Compound	Space group	Theory	me* (DOS) [mₑ]
Cs₂CdS₂	Ibam, orthorhombic	ML-r²SCAN+rVV10	0.31
Ag₅BiTe₄	Pmmn, orthorhombic	ML-r²SCAN+rVV10	0.42
Na2ZrS3	C2/m	ML-r²SCAN	1.75
Ba4Nb2O9	P1	ML-r²SCAN	2.12
Se₁₅H₁₅NO₅	P1̄, triclinic	ML-r²SCAN+rVV10	3.2
Sr₂LuO₃I	P4/nmm, tetragonal	ML-r²SCAN	0.51
CsLa₂NbO₆	P2₁/c, monoclinic	ML-r²SCAN	2.48
Rb₂MgBi₂O₁₁	P321, trigonal	ML-r²SCAN	0.90
Sr₄U₆PdRh₂O₂₄	P1̄, triclinic	ML-r²SCAN	13.9
CrNi4O8	R-3m	ML-r²SCAN+U	3.0
Tl₂ZrSb₂Se₆	C2/m, monoclinic	ML-r²SCAN+rVV10	0.75
Li₂Ag₄Te₃	P3̄m1, trigonal	ML-r²SCAN	0.154
Cd₄Cu₃Ni₈O₁₅	P2, monoclinic	ML-r²SCAN	2.35
La₃Rh(CSe)₃	P6₃/m, hexagonal	ML-r²SCAN	1.68
NaC₃O₂N₄H₃	P1̄, triclinic	ML-r²SCAN+rVV10	8.1
Ag₃BiNp₂Se₆	C2/m, monoclinic	ML-r²SCAN	1.11
C₂₆H₂₀B₂Cl₂S₄O₄	P1̄, triclinic	ML-r²SCAN+rVV10	5.5
Ga₂TeS₂	I4₁md, tetragonal	ML-r²SCAN+rVV10	0.85
CaSrBiSbO₆	P1̄, triclinic	ML-r²SCAN	0.76
Ag₂NiMnF₆	P1̄, triclinic	ML-r²SCAN+U	0.46
Rb₃Sr(PO₄)₂	C2/m, monoclinic	ML-r²SCAN	5.0
CuIn₅Se₈	C2, monoclinic	ML-r²SCAN+rVV10	0.111
Al2GeS	P-4m2	ML-r²SCAN+rVV10	0.49
K₂PtH₄	P4₂/mnm, tetragonal	ML-r²SCAN	1.61
B₆H₁₀Cl₂N₂	P1̄, triclinic	ML-r²SCAN+rVV10	3.5
Cu₄AtCl₃	Cmm2, orthorhombic	ML-r²SCAN+rVV10	0.27
Tl10Zn3Cl16	I4/m	ML-r²SCAN+rVV10	1.86
TlPuBr₆	R3̄, rhombohedral	ML-r²SCAN+rVV10	10.1
La₂MgO₅	Pbca, orthorhombic	ML-r²SCAN	3.2
C₇H₈O₂Se	P1̄, triclinic	ML-r²SCAN+rVV10	5.0
BaAsCoNbO6	P222	ML-r²SCAN+U	4.4
ZnTiMo(PO₄)₃	R3c, rhombohedral	ML-r²SCAN+U	16.3